According to ML-DFT-HSE06, Sr3NiNb2O9 in P-3m1 has a reflectivity below the band gap of 0.125.
At the ML-DFT-HSE06 level, Ag2MgO4 in I41/a shows a reflectivity below the band gap of 0.205.
According to ML-DFT-HSE06, MgGaCrO4 in P4122 has a reflectivity below the band gap of 0.101.
At the ML-DFT-r2SCAN level, ScAg3Se3 in I-42m shows a reflectivity below the band gap of 0.218.
According to ML-DFT-r2SCAN, TiGe2O6 in C2/c has a reflectivity below the band gap of 0.100.
According to ML-DFT-r2SCAN, Ca2Mg2GeSi in P4mm has a reflectivity below the band gap of 0.351.
At the ML-DFT-r2SCAN level, Sr4PtPu2O10 in P-4 shows a reflectivity below the band gap of 0.145.
According to ML-DFT-HSE06, Sr4ZrSn5O16 in Fmm2 has a reflectivity below the band gap of 0.095.
According to ML-DFT-HSE06, Ba2YCrSn4O12 in P-1 has a reflectivity below the band gap of 0.117.
According to ML-DFT-HSE06, Sr3(BO3)2 in R-3c has a reflectivity below the band gap of 0.0660.
At the ML-DFT-HSE06 level, β-KBiP2Se6 shows a reflectivity below the band gap of 0.199.
According to ML-r²SCAN and r²SCAN+rVV10, CsScZnS3 in Cmcm has a reflectivity below the band gap of 0.145.
At the ML-r²SCAN and r²SCAN+rVV10 level, AlCd2Ga3As8 in Fdd2 shows a reflectivity below the band gap of 0.308.
According to ML-DFT-r2SCAN, Mg2SeS in I-42d has a reflectivity below the band gap of 0.112.
At the ML-r²SCAN+U and HSE06 level, CaPbVSnO6 in Pc shows a reflectivity below the band gap of 0.151.
According to ML-r²SCAN and r²SCAN+rVV10, RbPrSe2 in R-3m has a reflectivity below the band gap of 0.147.
According to ML-DFT-HSE06, HfP2Se6 in P21 has a reflectivity below the band gap of 0.191.
At the ML-DFT-HSE06 level, B22P3S4 in P-3m1 shows a reflectivity below the band gap of 0.171.
At the ML-DFT-HSE06 level, BaCaZn2F8 in I-4 shows a reflectivity below the band gap of 0.0368.
According to ML-r²SCAN and HSE06, Sc2MnZrS6 in P21/c has a reflectivity below the band gap of 0.217.
At the ML-DFT-r2SCAN level, Sr2ScGaO5 in Imma shows a reflectivity below the band gap of 0.100.
At the ML-DFT-HSE06 level, Pb3(C4O4)2(OH)2 in C2/m shows a reflectivity below the band gap of 0.094.
At the ML-DFT-HSE06 level, Nd3HoO6 in Imma shows a reflectivity below the band gap of 0.100.
According to ML-r²SCAN+rVV10 and HSE06, Cs2Mn3O4 in Ibam has a reflectivity below the band gap of 0.098.